Estimated by a model fitted to DFT

* GaN (gallium nitride), (C_Ga–Co_i) defect complex: estimated HSE binding energy Eb (isolated defects minus complex) for C_Ga^• + Co_i^•• → (C_Ga-Co_i)^••• 0.39 eV
* monoclinic hafnium oxide (space group P2_1/c, no. 14), (Al_Hf–Li_Hf) defect complex: ML-predicted HSE binding energy Eb (isolated defects minus complex) for Al_Hf′ + Li_Hf′ → (Al_Hf-Li_Hf)′′ 0.87 eV
* argutite (germanium dioxide), (P_O–Ni_i) defect complex: surrogate HSE binding energy Eb (isolated defects minus complex) for P_O^••••• + Ni_i^•• → (P_O-Ni_i)^••••••• -2.12 eV
* Si (silicon), (Bi_Si–Na_i) defect complex: estimated HSE binding energy Eb (isolated defects minus complex) for neutral pair from neutral constituents 0.18 eV
* 2H-molybdenum disulfide, (Nb_Mo–Sb_Mo) defect complex: ML-estimated HSE binding energy Eb (isolated defects minus complex) for p-type limit, EF = Ev -0.18 eV
* alpha-alumina, (Hf_Al–Li_Al) defect complex: surrogate HSE binding energy Eb (isolated defects minus complex) for Hf_Al^• + Li_Al^• → (Hf_Al-Li_Al)^•• 0.08 eV
* alpha-quartz SiO2 (space group P3221), N on O's site next to a vacancy of Si: ML-predicted HSE binding energy Eb (isolated defects minus complex) for N_O′ + V_Si^× → (N_O-V_Si)′ 3.27 eV
* beta-silicon nitride, (Mg_Si–Re_Si) defect complex: ML-estimated HSE binding energy Eb (isolated defects minus complex) for Mg_Si′′ + Re_Si^× → (Mg_Si-Re_Si)′′ 0.24 eV